Neural-network predictions (not simulated directly).

ML-r2SCAN meta-GGA run on MgZn2-type Re2Tm finished: electron-phonon resistivity at 300 K = 49 micro-ohm cm
ML-r2SCAN with HSE06's shift run on amorphous In32Te54Se14 (remark: a learned potential made the glass; this method failed a lab check) finished: predicted Tauc optical gap = 0.91 eV
ML-r2SCAN meta-GGA run on trigonal MgNiCaF6 (P-31c) finished: predicted bandgap = 3.89 eV
ML-r2SCAN meta-GGA run on trigonal Hg4Ra5As2 (P-3m1) finished: bulk elastic modulus = 23.7 GPa
ML-r2SCAN+rVV10 run on Na2O(111) on OsAl2(001) (remark: this method failed a lab check) finished: work of separation W_sep = 0.96 J m⁻²
ML-r2SCAN meta-GGA run on hexagonal MnWP2 (P63/mmc) finished: orientation-averaged linear expansion coefficient α(300 K) = 7.9 10⁻⁶/K
ML-r2SCAN+rVV10 with HSE06 band edges run on phosphorene monolayer supported on In(001) (remark: this method failed a lab check) finished: Schottky barrier Φn = 0.35 eV
ML-r2SCAN with HSE06 band edges run on TiAl3 on Si(111) (remark: this method failed a lab check) finished: Schottky barrier Φn = 0.42 eV